# Properties predicted by machine learning for real and hypothetical materials (not calculations)

| formula | space group | method | remark | result |
|---|---|---|---|---|
| BaY4Ag9IrPd4 | Cm | ML-DFT-r2SCAN | - | C44 32.3 GPa |
| Ti3AlN | Cmcm | ML-DFT-r2SCAN | - | F_vib(1000 K) -224 meV atom⁻¹ |
| LaPdCuSi₂ | #119 | ML-DFT-r2SCAN | - | real part of the dielectric constant at a wavelength of 633 nm 0.9 |
| LiAlGeS3 | P21/m | ML-r2SCAN+rVV10 shifted to the HSE06 gap | - | E_onset (direct absorption, α = 1/μm) 2.26 eV |
| a-In₀.₅₂Ga₀.₃₈Zn₀.₁O₁.₄₅ | - | ML-r2SCAN+rVV10 | a learned potential made the glass | average cation coordination number 5.09 |
| La2Pt3Sb | Fmmm | ML-DFT-r2SCAN | - | elastic anisotropy index Aᵁ 0.88 |
| BaV3O8 | P21/m | ML-r2SCAN+U shifted to the HSE06 gap | - | α_dir(589 nm) 0.0 per μm |
| CaPd₃O₇ | #148 | ML-r2SCAN+rVV10 | - | modulus of elasticity 98 GPa |